# Output of a DFT surrogate for materials that may not exist (not calculations)

| Compound | Symmetry | Functional | Result |
|---|---|---|---|
| Be31ZnC16 | I-43m, #217 | ML-DFT-r2SCAN | cohesive energy 5.25 eV/atom |
| Na3Pt2 | P-3m1, #164 | ML-DFT-r2SCAN | states at Fermi level with spin-orbit coupling 0.341 per eV per atom |